ML-r2SCAN+rVV10 gives BL Fe₂Te₃ (remark: this method failed a lab check) a work of separation of 0.37 J m-2.
ML-r2SCAN+rVV10 predicts that bilayer As2S3 (remark: this method failed a lab check) has a work of separation of 0.26 J m-2.
ML-r2SCAN+rVV10 predicts that BL Ru₆AgTe₆ (remark: this method failed a lab check) has a work of separation of 0.45 J m-2.
ML-r2SCAN+rVV10 gives BL LaSe₃ (remark: this method failed a lab check) a work of separation of 0.34 J m-2.
ML-r2SCAN+rVV10 gives BL ZrTe₅ (remark: this method failed a lab check) a work of separation of 0.27 J m-2.
ML-r2SCAN+rVV10 predicts that BL Sb₂PtSe₆ (remark: this method failed a lab check) has a work of separation of 0.32 J m-2.
ML-r2SCAN+rVV10 predicts that BL MnSb₂O₃I₂ (remark: this method failed a lab check) has a work of separation of 0.25 J m-2.
ML-r2SCAN+rVV10 predicts that BL InGaS₃ (remark: this method failed a lab check) has a work of separation of 0.26 J m-2.
ML-r2SCAN+rVV10 predicts that bilayer FeOCl (remark: this method failed a lab check) has a work of separation of 0.22 J m-2.
ML-r2SCAN+rVV10 gives bilayer V2CS2 (remark: this method failed a lab check) a work of separation of 0.40 J m-2.
ML-r2SCAN+rVV10 predicts that bilayer Sb2SeO2 (remark: this method failed a lab check) has a work of separation of 0.38 J m-2.
ML-r2SCAN+rVV10 gives BL FeBr₂ (remark: this method failed a lab check) a work of separation of 0.21 J m-2.